Predictions of a model fitted to DFT for real and hypothetical materials

LiTa3V2Se9Br5Cl4 in P3m1 | ML-r2SCAN meta-GGA | electronic permittivity by r2SCAN 6.06
WFeInO6 in P-1 | ML-HSE06 hybrid DFT | electronic permittivity 5.08
Y2Ra3O5Cl2 in I4/mmm | ML-r2SCAN meta-GGA | electronic permittivity 3.68
Ag7BiCu8Al16S32 in Cmm2 | ML-HSE06 hybrid DFT | electronic permittivity 5.58
SnCuHo3S7 in P6_3 | ML-r²SCAN and r²SCAN+rVV10 | electronic permittivity 7.07
InSrS2F in P-1 | ML-HSE06 hybrid DFT | electronic permittivity 4.37
MoW4O12 in P1 | ML-PBEsol+U | electronic permittivity 10.4
YLi3S3 in R-3 | ML-r2SCAN meta-GGA | electronic permittivity 4.33
SnSiAs2 in Cm | ML-r2SCAN meta-GGA | electronic permittivity by r2SCAN 9.6
Dy4Ge3S6O3 in Cm | ML-HSE06 hybrid DFT | electronic permittivity 8.1
Ac10Bi8O27 in P1 | ML-r2SCAN meta-GGA | electronic permittivity by r2SCAN 4.59
Sc6WS12 in P21 | ML-r2SCAN meta-GGA | electronic permittivity by r2SCAN 9.6
Na2ZrTe3 in C2/m | ML-r²SCANh | electronic permittivity 7.90
Al2SiTe in I-42d | ML-r2SCAN meta-GGA | electronic permittivity by r2SCAN 9.8
Pb2MgO4H4Cl2 in P4mm | ML-HSE06 hybrid DFT | electronic permittivity 3.45
InMgCaSiSb in P3m1 | ML-r2SCAN meta-GGA | electronic permittivity by r2SCAN 14.1
LaLiTe2 in I4_1/amd | ML-r2SCAN meta-GGA | electronic permittivity 7.61
InNb3(AsO4)6 in R3 | ML-HSE06 hybrid DFT | electronic permittivity 3.25
Pr3Ge6N11 in P4bm | ML-r2SCAN meta-GGA | electronic permittivity 5.59
chalcopyrite-type silver iron sulfide | ML-r²SCAN and HSE06 | electronic permittivity 8.1
GaIn3Y4O12 in R3 | ML-r2SCAN meta-GGA | electronic permittivity 4.06
In2GaN3 in Cm | ML-r2SCAN meta-GGA | electronic permittivity 7.60
Pt2MgCuO6 in Cmmm | ML-r²SCAN and HSE06 | electronic permittivity 6.09
In15BiCa8O32 in R-3m | ML-r2SCAN meta-GGA | electronic permittivity by r2SCAN 3.87
W4Ni2Zn3Se3O21 in P-4n2 | ML-r²SCAN and HSE06 | electronic permittivity 4.07
PdPaSrRb5O9 in C2/m | ML-HSE06 hybrid DFT | electronic permittivity 3.84
Zn2MgS3 in Cc | ML-r2SCAN meta-GGA | electronic permittivity by r2SCAN 4.80
Cu3PO4 (copper(I) phosphate) in P6_3/mmc | ML-r2SCAN meta-GGA | electronic permittivity 4.84
DyNaF4 in Pnma | ML-r2SCAN meta-GGA | electronic permittivity 2.26
BaSrHf2W2O12 in P21 | ML-r2SCAN meta-GGA | electronic permittivity by r2SCAN 4.29
NpIn3Na4S8 in R-3m | ML-r2SCAN meta-GGA | electronic permittivity by r2SCAN 6.02
Gd2Mg3O6 in C2/m | ML-r2SCAN meta-GGA | electronic permittivity by r2SCAN 3.62